Estimates for ideal, clean interfaces

Q: What does surrogate r2SCAN+rVV10 give for rhombohedral arsenic(0001) on cubic rhodium silicide (111)?
A: The ideal work of separation (W_sep) is 2.07 J/m^2.

Q: What does surrogate r2SCAN+rVV10 give for cubic LuNiSb(100) on PbFCl-type barium hydride chloride (001)?
A: The ideal work of separation (W_sep) is 0.96 J/m^2.

Task: estimate the surrogate r2SCAN+rVV10 result for palladium(111) in contact with Mg-terminated magnesium diboride (0001) (remark: this method has passed no lab check, and failed one on pairs that react).
Answer: separation work 4.05 J/m^2

Q: What does surrogate r2SCAN+rVV10 give for cubic sodium fluoride (100) on silica(001) (I-42d)?
A: The ideal work of separation (W_sep) is 1.38 J/m^2.

Task: estimate the surrogate r2SCAN+rVV10 result for P63/mmc Hf(10-10) on C2/m MgV2O6(10-1) (remark: this method failed a lab check: work of separation).
Answer: ideal work of separation (W_sep) 4.21 J/m^2

Task: estimate the surrogate r2SCAN+rVV10 result for cubic hafnium nitride (100) on trirutile zinc antimonate (100) (remark: this method failed a lab check: work of separation).
Answer: ideal work of separation (W_sep) 3.57 J/m^2

Q: What does surrogate r2SCAN+rVV10 give for ZrSi2-type hafnium digermanide (001) on monoclinic lanthanum niobate (010) (remark: this method failed a lab check: work of separation)?
A: The ideal work of separation (W_sep) is 1.09 J/m^2.

Task: estimate the surrogate r2SCAN+rVV10 result for orthorhombic SrSn(111) on cubic SiC2N4(100) (remark: this method failed a lab check: work of separation).
Answer: ideal work of separation (W_sep) 0.9 J/m^2

Q: What does surrogate r2SCAN+rVV10 give for P42/mnm RuO2(100) on Im-3 CoSb3(110) (remark: this method failed a lab check: work of separation)?
A: The ideal work of separation (W_sep) is 1.88 J/m^2.

Task: estimate the surrogate r2SCAN+rVV10 result for orthorhombic CaAg(010) on rhombohedral molybdenum diboride (10-14).
Answer: ideal work of separation (W_sep) 2.01 J/m^2

Task: estimate the surrogate r2SCAN+rVV10 result for tetragonal copper zinc germanium sulfide (110) on c-BN(110).
Answer: ideal work of separation (W_sep) 0.64 J/m^2

Q: What does surrogate r2SCAN+rVV10 give for half-Heusler LiAlGe(110) on tetragonal strontium disulfide (112)?
A: The ideal work of separation (W_sep) is 1.11 J/m^2.

Task: estimate the surrogate r2SCAN+rVV10 result for I-4 BAsO4(100) on Pn-3m Ag2O(100).
Answer: ideal work of separation (W_sep) 0.83 J/m^2

Task: estimate the surrogate r2SCAN+rVV10 result for tetragonal manganese aluminum (001) on trigonal SrMg2Bi2(10-11) (remark: this method failed a lab check: work of separation).
Answer: ideal work of separation (W_sep) 1.13 J/m^2

Task: estimate the surrogate r2SCAN+rVV10 result for Fm-3m Al(100) on P-62m SrP(10-10) (remark: this method failed a lab check: work of separation).
Answer: ideal work of separation (W_sep) 1.25 J/m^2

Q: What does surrogate r2SCAN+rVV10 give for orthorhombic Hf3AlN(010) on hexagonal samarium(0001)?
A: The ideal work of separation (W_sep) is 2.88 J/m^2.